formula; functional; remark; electron barrier from the first layer into the second [eV]
β-Al0.5In0.5GaO3/β-Al1.5Ga0.5O3 on β-Ga2O3(001); an ML model of a dielectric-dependent hybrid with spin–orbit coupling; this method failed a lab check; 1.28
interface of β-(InxGa1−x)2O3 (x = 0.125) with β-AlInxGa1−xO3 (x = 0.5), pseudomorphic on β-Al0.75In0.5Ga0.75O3(010); an ML model of a dielectric-dependent hybrid with spin–orbit coupling; this method failed a lab check; 0.30
interface of SrSnxGe1−xO3 (x = 0.75) with BaxPb1−xTiO3 (x = 0.5), pseudomorphic on CaZr0.5Ge0.5O3(001); an ML model of a dielectric-dependent hybrid with spin–orbit coupling; this method failed a lab check; -0.24
PbHfO3/BaTiO3 on AgNbO3(001); an ML model of a dielectric-dependent hybrid with spin–orbit coupling; this method failed a lab check; -0.48
interface of SrZrxTi1−xO3 (x = 0.5) with YScO3, pseudomorphic on KTaO3(001); an ML model of a dielectric-dependent hybrid with spin–orbit coupling; this method failed a lab check; 2.21
interface of β-Al1.5In0.25Ga0.25O3 with β-AlxIn1−xGaO3 (x = 0.75), pseudomorphic on β-Al1.5In0.25Ga0.25O3(−201); an ML model of a dielectric-dependent hybrid with spin–orbit coupling; this method failed a lab check; -0.49
interface of KTaO3 with BaHfxSn1−xO3 (x = 0.25), pseudomorphic on Ba0.5Pb0.5TiO3(001); an ML model of a dielectric-dependent hybrid with spin–orbit coupling; this method failed a lab check; 0.93
interface of β-(AlxGa1−x)2O3 (x = 0.375) with β-Al0.5In0.25Ga1.25O3, pseudomorphic on β-AlGaO3(001); an ML model of a dielectric-dependent hybrid with spin–orbit coupling; this method failed a lab check; -0.55
interface of PbSnO3 with NaSbO3, pseudomorphic on La0.5Y0.5ScO3(001); an ML model of a dielectric-dependent hybrid with spin–orbit coupling; this method failed a lab check; -1.37
KTaO3/NaTaO3 on SrZrO3(001); an ML model of a dielectric-dependent hybrid with spin–orbit coupling; this method failed a lab check; 0.24
interface of Ba0.5Sr0.5Hf0.5Sn0.5O3 with SrSnO3, pseudomorphic on LaInO3(001); an ML model of a dielectric-dependent hybrid with spin–orbit coupling; this method failed a lab check; -2.71
Ca0.5Pb0.5Zr0.5Hf0.5O3/NaTaO3 on LaAl0.25Sc0.75O3(001); an ML model of a dielectric-dependent hybrid with spin–orbit coupling; this method failed a lab check; -1.42
interface of β-(AlxGa1−x)2O3 (x = 0.75) with β-(AlxGa1−x)2O3 (x = 0.375), pseudomorphic on β-Ga2O3(−201); an ML model of a dielectric-dependent hybrid with spin–orbit coupling; this method failed a lab check; -0.63
Ca0.5Pb0.5HfO3/BaZr0.5Ti0.5O3 on SrZrO3(001); an ML model of a dielectric-dependent hybrid with spin–orbit coupling; this method failed a lab check; -1.35
interface of KTaO3 with BaxSr1−xTiO3 (x = 0.5), pseudomorphic on Ba0.5Sr0.5TiO3(001); an ML model of a dielectric-dependent hybrid with spin–orbit coupling; this method failed a lab check; -0.08
K0.5Ag0.5NbO3/La0.5Y0.5ScO3 on La0.5Bi0.5Al0.75Sc0.25O3(001); an ML model of a dielectric-dependent hybrid with spin–orbit coupling; this method failed a lab check; 3.37